{"compound": "ScYO2", "space_group": "No. 225", "system": "neutral O monovacancy (VO), O-rich chemical potentials", "method": "ML-DFT (r2SCAN)", "ΔE_f [eV]": 6.5}
{"compound": "W5Si3/AlGaSb2(001)", "method": "ML-DFT (r2SCAN)", "interfacial energy [J m-2]": 1.5}
{"compound": "junction between InGaAs (75% In) and Al0.875Ga0.125As0.8125P0.1875, strained to In0.5Al0.5As (001)", "method": "ML-HSE06 with spin–orbit coupling", "remark": "this method failed a lab check", "valence band step from Al0.875Ga0.125As0.8125P0.1875 to In0.75Ga0.25As [eV]": 0.4}
{"compound": "Cu3Au(111)/Mn5Si3-type Ti5Si3(10−10) stack", "method": "ML-r2SCAN+rVV10", "remark": "this method failed a lab check", "work of interfacial separation per unit area [J m-2]": 3.2}
{"compound": "MgSc2Se4", "space_group": "Fd-3m", "method": "ML-DFT (r2SCAN)", "optical dielectric constant": 6.6}
{"compound": "Y3Pd2Zn9", "space_group": "No. 71", "method": "ML-DFT (r2SCAN)", "modulus of elasticity in shear [GPa]": 39}
{"compound": "Ho2Ge2O7", "space_group": "No. 11", "method": "ML-DFT (r2SCAN)", "remark": "without LO-TO splitting", "highest optical phonon frequency at Γ [cm⁻¹]": 905}
{"compound": "Zr6Mo5Ru", "space_group": "No. 71", "system": "(112) slab", "method": "ML-DFT (r2SCAN)", "E_vac − E_F [eV]": 4.1}
{"compound": "Os(0001)/1L GaTe", "method": "ML-r2SCAN+rVV10 with HSE06 band edges", "remark": "this method failed a lab check", "electron Schottky barrier [eV]": 0.7}
{"compound": "CoTaO4", "space_group": "I41md", "method": "ML-r2SCANh", "remark": "without LO-TO splitting", "highest optical phonon frequency at Γ [cm⁻¹]": 882}
{"compound": "Cu3VTe2Se2", "space_group": "Cmm2", "method": "ML-DFT (r2SCAN)", "low-frequency dielectric constant": 10}
{"compound": "Y4Rh2V", "space_group": "No. 123", "method": "ML-DFT (r2SCAN)", "plasma energy ħω_p [eV]": 2.4}
{"compound": "HgIn4Sb4Te", "space_group": "No. 160", "system": "Te monovacancy (VTe)", "method": "ML-r2SCAN+rVV10 with HSE06 band edges", "remark": "further charges may be stable", "transition level ε(0/−1) measured from the VBM [eV]": 0.3}
{"compound": "melt-quenched amorphous Fe0.63Cr0.24B0.07Si0.06", "method": "ML-DFT (r2SCAN)", "remark": "a learned potential made the glass; the modulus is about 15% above a fully relaxed glass's", "Young modulus [GPa]": 143}
{"compound": "LiCdBSe3", "space_group": "No. 2", "method": "ML-r2SCANh", "optical dielectric constant": 4.9}
{"compound": "Na4Ca6La2Ge9Au3", "space_group": "No. 2", "system": "(100) slab", "method": "ML-DFT (r2SCAN)", "E_vac − E_F [eV]": 3.0}
{"compound": "BaSr(BO3)F", "space_group": "No. 8", "method": "ML-DFT (r2SCAN)", "bulk modulus B_0 [GPa]": 71}
{"compound": "cubic BeSe(111)A contacted by hexagonal Sr(10-10)", "method": "ML-r2SCAN+rVV10 with HSE06 band edges", "remark": "this method failed a lab check", "electron Schottky barrier [eV]": 0.8}
{"compound": "KCoO2", "space_group": "No. 14", "system": "neutral O monovacancy (VO), O-rich chemical potentials", "method": "ML-DFT (r2SCAN)", "ΔE_f [eV]": 2.8}
{"compound": "junction between In0.25Ga0.75As0.5625P0.4375 and AlAsSb (18.75% Sb), strained to GaAs (001)", "method": "ML-HSE06 with spin–orbit coupling", "remark": "this method failed a lab check", "valence band step from AlAs0.8125Sb0.1875 to In0.25Ga0.75As0.5625P0.4375 [eV]": 0.0}
{"compound": "bilayer RhI2", "method": "ML-r2SCAN+rVV10", "remark": "this method failed a lab check", "separation work [J m-2]": 0.27}
{"compound": "amorphous Si66Zr34 oxynitride with 28% N", "method": "ML-r2SCAN+rVV10", "remark": "a learned potential made the glass", "energy of formation [eV atom⁻¹]": -2.6}
{"compound": "Si2MgO6", "space_group": "No. 136", "system": "(210) slab", "method": "ML-DFT (r2SCAN)", "surface formation energy [J m-2]": 0.9}
{"compound": "C20H24N2O14Rb2", "space_group": "P-1", "method": "ML-r2SCAN+rVV10", "effective mass of a hole (m*_h) [mₑ]": 12}
{"compound": "Na2BaThSe4", "space_group": "No. 10", "method": "ML-r2SCAN+rVV10", "formation enthalpy [eV atom⁻¹]": -1.9}
{"compound": "CoAl5Se3O18", "space_group": "No. 216", "system": "temperature: 300", "method": "ML-DFT (r2SCAN)", "isotopically pure average lattice thermal conductivity at room temperature (r2SCAN, BTE) [W m-1 K-1]": 13}
{"compound": "CuMgVO4", "space_group": "No. 63", "system": "Mo at the vanadium position (Mo_V)", "method": "ML-hybrid DFT (HSE06)", "remark": "further charges may be stable", "transition level ε(+1/0) measured from the VBM [eV]": 1.7}
{"compound": "HfNAs", "space_group": "No. 63", "method": "ML-r2SCAN+rVV10", "formation enthalpy [eV atom⁻¹]": -1.2}
{"compound": "Na3YPd2", "space_group": "No. 12", "system": "(100) slab", "method": "ML-DFT (r2SCAN)", "E_vac − E_F [eV]": 2.6}
{"compound": "Na2ZnS2", "space_group": "Ibam", "method": "ML-r2SCAN+rVV10", "isotopically pure average lattice thermal conductivity at room temperature (r2SCAN, BTE) [W m-1 K-1]": 1.5}
{"compound": "Ba15MgMn3Zn5Mo6O42", "space_group": "No. 6", "method": "ML-hybrid DFT (HSE06)", "estimated energy gap [eV]": 1.9}
{"compound": "Bi3SnS6", "space_group": "P21/m", "method": "ML-r2SCAN+rVV10", "plasma energy ħω_p [eV]": 1.2}